{"formula": "hexagonal BN (0001) with a Pt (100) overlayer", "xc": "ML-r2SCAN+rVV10", "remark": "this method failed a lab check", "work of separation [J/m²]": 0.58}
{"formula": "Fm-3m PbF2(110) on Cmce KO(110)", "xc": "ML-r2SCAN+rVV10", "remark": "this method failed a lab check", "work of separation [J/m²]": 0.78}
{"formula": "ZrPtGe (100) with a Nb (110) overlayer, coincidence cell 3", "xc": "ML-r2SCAN+rVV10", "remark": "this method failed a lab check", "work of separation [J/m²]": 3.88}
{"formula": "Cmcm Zr3AlN(010) on Cmc21 Zn2PN3(100)", "xc": "ML-r2SCAN+rVV10", "remark": "this method failed a lab check", "work of separation [J/m²]": 2.97}
{"formula": "CaMg2As2 (0001) with a LaRu2 (100) overlayer", "xc": "ML-r2SCAN+rVV10", "remark": "this method failed a lab check", "work of separation [J/m²]": 1.94}
{"formula": "P63/mmc Er(10-11) on Cmce Bi2TeO6(010)", "xc": "ML-r2SCAN+rVV10", "remark": "this method failed a lab check", "work of separation [J/m²]": 6.02}
{"formula": "HfGeO4 (001) with a BaS (100) overlayer, coincidence cell 2", "xc": "ML-r2SCAN+rVV10", "remark": "this method failed a lab check", "work of separation [J/m²]": 0.61}
{"formula": "LaCuO2 (01-12) with a hexagonal MoS2 (0001) overlayer", "xc": "ML-r2SCAN+rVV10", "remark": "this method failed a lab check", "work of separation [J/m²]": 0.44}